Task: estimate the ML-r2SCAN meta-GGA result for Au2 Bi1 Y1 in Fm-3m, #225.
Answer: plasma frequency 5.29 eV

Task: estimate the ML-r²SCAN+rVV10 result for Ga1 La5 Te4 in I4/m, #87.
Answer: formation energy -1.65 eV/atom

Task: estimate the ML model of a dielectric-dependent hybrid + SOC result for the La0.5Bi0.5ScO3–Ba0.5Pb0.5TiO3 heterointerface, pseudomorphic on SrTiO3(001) (remark: this method failed a lab check).
Answer: hole barrier from the first layer into the second 0.07 eV

Q: What does ML-r2SCAN meta-GGA give for RbSrVO4·8H2O in I4_1md, #109 (remark: without LO-TO splitting)?
A: The highest zone-center phonon is 3678 cm-1.

Q: What does ML-r²SCAN+rVV10 with HSE06 band edges give for CuAlTe2(110) covered by RbAgO(110)?
A: The valence offset (film less substrate) is -0.89 eV.

Task: estimate the ML-r2SCAN meta-GGA result for SrLaSn3As3Pd8 in I4/mcm.
Answer: formation energy -0.69 eV/atom

Task: estimate the ML-r²SCAN+U result for Ni2 O8 Sr1 V2 in I4_1cd, #110 (temp. 300 K).
Answer: isotopically pure lattice thermal conductivity 1.96 W/(m K)

Task: estimate the ML-r2SCAN meta-GGA result for H4 Na2 O6 Te1 in C2/m, #12.
Answer: electron effective mass 0.56 m_e